Machine-learning estimates, not calculations

Formula; Method; Work of separation [J/m²]
CuAlS2 (101)/Bi2Al4O9 (100) junction; ML-estimated r2SCAN+rVV10; 0.48
Ca3GeO (121)/Ca3SiO (001) junction; ML-estimated r2SCAN+rVV10; 2.04